Neural-network predictions for possibly hypothetical materials (not simulated directly):

Ba1 Cs4 Sr1 Te4 (P2/c, No. 13); ML-HSEsol (remark: without LO-TO splitting); highest zone-center phonon: 136 cm-1
Co1 Mn1 O6 Y2 (R-3, No. 148); ML-PBEsol+U (remark: without LO-TO splitting); highest zone-center phonon: 641 cm-1
TlPb7 (Fm-3m); ML-r²SCAN (remark: without LO-TO splitting); highest zone-center phonon: 105 cm-1
Nb2AsPW2O16 (Cc); ML-r²SCAN (remark: without LO-TO splitting); highest zone-center phonon: 1137 cm-1
C4H7KO6 (Cc, No. 9); ML-r²SCAN+rVV10 (remark: without LO-TO splitting); highest zone-center phonon: 3415 cm-1
BaCAlO4 (P21/m); ML-r²SCAN (remark: without LO-TO splitting); highest zone-center phonon: 1379 cm-1
Ag1 Ca1 F5 Sr1 (Cmcm, No. 63); ML-r²SCANh (remark: without LO-TO splitting); highest zone-center phonon: 425 cm-1
Ni4 Si1 (Pm-3m, No. 221); ML-r²SCAN (remark: without LO-TO splitting); highest zone-center phonon: 354 cm-1